## Hf [P63/mmc], dilute Sn solute
ML-r2SCAN results
solution energy E_sol (elemental solute reference): -0.83 eV